compound	space group	method	m*_DOS,h [m_0]
monoclinic Al2ZnMnO6	P21/c	ML-r2SCAN+U	4.7
C16H8Cl2N6NiO4	P-1	ML-r2SCAN+rVV10	5.5
monoclinic Li4CrF6	C2/m	ML-r2SCAN+U	18.6
La4Bi4O11F2	C2/c	ML-r²SCAN	4.7
orthorhombic ordered CrSI0.5Br0.5	Pmm2	ML-r2SCAN+rVV10	1.12
tetragonal Na4Ca4MgPa2Cr2S16	I-4	ML-r2SCAN+rVV10	5.5
monoclinic InMnSn3O8	Cm	ML-r2SCAN+U	4.9
triclinic C11H16F2O6W	P1	ML-r2SCAN+rVV10	13.6
Fr2EuCl4	I4/mmm	ML-r2SCAN+rVV10	16.8
Ac2ZrN2Se2	I4/mmm	ML-r²SCAN	0.98
monoclinic FrTl5Cl6	C2/m	ML-r2SCAN+rVV10	2.10
monoclinic Rb2P2O5F2	C2/c	ML-r²SCAN	15.5